Neural-network predictions (not simulated directly):

Compound & Space group & System & Method & Electron band mass [mₑ] \\
\hline
Sr3Sc4O9 & R3 & - & ML-r2SCAN & 1.45 \\
InSb$_{3}$O$_{6}$ & P2$_{1}$/c, No. 14 & - & ML-r2SCAN+rVV10 & 1.05 \\
C$_{4}$H$_{11}$N$_{2}$O$_{6}$P & C2/c, No. 15 & - & ML-r2SCAN+rVV10 & 7.0 \\
GaAl(H$_{2}$S)BrCl$_{5}$·H$_{2}$O & P1, No. 1 & - & ML-r2SCAN+rVV10 & 0.62 \\
YHSe & P-6m2 & - & ML-r2SCAN & 0.35 \\
Tb2MgS4 & P21 & - & ML-r2SCAN & 0.62 \\
(P$_{3}$N$_{5}$H$_{5}$Br$_{4}$)(P$_{2}$O$_{2}$NBr$_{4}$) & P$\bar{1}$, No. 2 & - & ML-r2SCAN+rVV10 & 4.1 \\
GeSi$_{11}$C$_{12}$ & P$\bar{4}$m2, No. 115 & carriers: electrons & ML-HSE06 with spin-orbit coupling where it matters, over all directions & 0.34 \\
RhSeF & Pnnm, No. 58 & - & ML-r2SCAN+rVV10 & 0.78 \\
Ba$_{15}$Sc$_{7}$Pa$_{7}$Ge$_{3}$O$_{46}$ & C2/m, No. 12 & - & ML-r2SCAN & 8.8 \\
NaInSnS4 & P4122 & carriers: both & ML-HSE06 with spin-orbit coupling where it matters, over all directions & 0.33 \\
RbAg$_{2}$TiBr$_{6}$ & P$\bar{1}$, No. 2 & - & ML-r2SCAN+U+rVV10 & 5.3 \\
magnesium metasilicate (MgSiO$_{3}$) & R$\bar{3}$, No. 148 & - & ML-r2SCAN+rVV10, without spin-orbit coupling, over all directions & 0.41 \\
Na2AlCoO2F6 & Pnma & - & ML-r2SCAN+U & 26.5 \\
K$_{3}$Ba$_{2}$NpTe$_{6}$ & C2/m, No. 12 & - & ML-r2SCAN+rVV10 & 3.0 \\
Mg10Ni5Sc4O21 & C2/m & - & ML-r2SCAN+U & 6.8 \\
IrAsS & R3m, No. 160 & - & ML-r2SCAN+rVV10 & 0.46 \\
TlAcI$_{6}$ & P$\bar{3}$1m, No. 162 & - & ML-r2SCAN+U+rVV10 & 0.62 \\
C$_{7}$H$_{14}$ClBrO$_{2}$ & P2$_{1}$/m, No. 11 & - & ML-r2SCAN+rVV10 & 3.2 \\
BaScTi2Mn2NbO12 & Cmmm & - & ML-r2SCAN+U & 2.06 \\
Ba2(SO4)2·H2O & P3121 & - & ML-r2SCAN & 0.53 \\
Ba$_{5}$Sb$_{3}$F & I4/mcm, No. 140 & - & ML-r2SCAN+rVV10 & 0.60 \\
HBe$_{2}$IO$_{6}$ & C2/m, No. 12 & - & ML-r2SCAN & 0.73 \\
Ba2SrHfMn2CrO12 & P-1 & - & ML-r2SCAN & 9.6 \\
Sr$_{3}$O(CO$_{4}$) & I4/mcm, No. 140 & - & ML-r2SCAN & 0.80 \\
BaRa$_{2}$Sn$_{3}$Se$_{6}$ & R$\bar{3}$m, No. 166 & - & ML-HSE06 with spin-orbit coupling where it matters & 0.29 \\
CsZnBr$_{3}$ & C2/m, No. 12 & - & ML-r2SCAN+rVV10 & 0.38 \\
ZnAs2Cl2 & P2/m & - & ML-r2SCAN & 0.47 \\
Cs$_{4}$Rb$_{2}$Te$_{3}$Pt$_{2}$ & P$\bar{1}$, No. 2 & - & ML-r2SCAN+rVV10 & 0.81 \\
SrNb2V2O11 & R-3m & - & ML-r2SCAN & 0.92 \\
Cs$_{2}$La$_{2}$HfS$_{3}$O$_{3}$ & P2$_{1}$/m, No. 11 & - & ML-r2SCAN+rVV10 & 0.92 \\
Pb$_{2}$YLi$_{5}$S$_{6}$ & C2/m, No. 12 & - & ML-r2SCAN & 0.65 \\